# Properties predicted by machine learning for known or invented materials (not first-principles results)

When the (010) surface of Ca14Mg2Ta7NbFe16N40 in Cc is calculated with ML-r2SCAN, the ionization potential is 3.64 eV.